# Machine-learning estimates (not simulated directly)

Q: What does ML-r2SCAN+U give for Ba2CrSbO6 in C2/m, No. 12?
A: The atomic volume is 13.7 Å³/atom.